Properties predicted by machine learning for materials that may not exist

ML-r2SCAN+rVV10 run on TlRb2CsAt4 (R3, rhombohedral) finished: mean electron effective mass = 0.55 m_e
ML-r2SCAN+rVV10 run on bilayer ThS3 (remark: this method failed a lab check) finished: work of separation = 0.279 J/m²
ML-r2SCAN+rVV10 run on Pr4HgGa3 (I4/mmm) (remark: 4f levels left out) finished: estimated band gap = 0.00 eV
ML-DFT-HSE06 run on BeCu2SiS4 (Pmn2_1, orthorhombic), C-on-S substitution (remark: further charges may be stable) finished: transition level above valence band (0/-1) = 0.71 eV
an ML model of the study of adsorption in HSE06 (starting from r2SCAN's structures) run on SbNiAu2 (001) surface (P4/nmm, tetragonal) finished: adsorption energy of CO by HSE06 = -0.31 eV
ML-DFT-r2SCAN run on Zr3Th7O20 (P-1, triclinic) finished: electronic permittivity = 4.57
ML-DFT-r2SCAN run on Ni3Be2HoRb (P6/mmm, hexagonal) finished: plasma frequency = 4.05 eV
ML-r2SCAN+rVV10 run on Na2SnS3 (C2/m), (10-1) surface finished: ionization energy = 5.76 eV
ML-DFT-HSE06 run on RbMoO5PCl (P4/nmm, tetragonal) finished: electronic permittivity = 2.83
ML-DFT-r2SCAN run on Pt46Sn3Cu2Mn2Sc15 (Pm, monoclinic) finished: plasma frequency = 2.55 eV
ML-r2SCAN+rVV10 run on β-Mn-type Mo3Al2C (110) on top of cubic KZnF3 (110) (remark: this method failed a lab check) finished: work of separation = 1.34 J/m²
ML-r2SCAN+rVV10 with HSE06 band edges run on tetragonal SnF4 (001)/rhombohedral Ga2O3 (0001) finished: valence offset (film less substrate) = -4.25 eV
ML-r2SCAN+rVV10 run on monolayer PtSe2 on VN(100) finished: unrelaxed work of separation = 0.81 J/m²
ML-DFT-r2SCAN run on GaInNi2O6 (P2_1/c, monoclinic) finished: mean electron effective mass = 2.61 m_e
ML-DFT-r2SCAN run on InTiHo2CaN5 (P-1, triclinic) finished: static dielectric constant = 29.1
ML-r2SCAN+U+rVV10 and HSE06 run on WRb2Br6 (Fm-3m, cubic) finished: electronic permittivity = 3.59